Ba3Sr4Cr3NiF23 (space group C2/c) by ML-r2SCAN+U => θ_CW -8 K
CoMo3 (space group Cmmm) by ML-r2SCAN meta-GGA => crystallographic density D_x 10.0 g cm⁻³
C2H6N2O (space group P212121) by ML-DD-r2SCANH with spin-orbit coupling => DD-r2SCANH minimum direct gap minus fundamental gap 0.036 eV
(H3O)Co(SbF6)2F (space group Pnma) by ML-r2SCAN+U+rVV10 => magnetic moment 0.001 μ_B/atom
LuMgTiCoAu (space group Pnma) by ML-r2SCAN meta-GGA => optical dielectric constant (real part, 633 nm) 0.0
Y2Ni2O5 (space group P4/mmm) by ML-r2SCAN+U => separation between the lowest conduction band and the next one of the same spin 0.60 eV
RbCoScF6 (space group P-31c), at 300 K by ML-r2SCAN+rVV10 => phonon thermal diffusivity D_ph 0.72 mm²/s
FrCoScCl6 (space group I4/mcm) by ML-r2SCAN+U+rVV10 => hole effective mass along c 8.5 m_e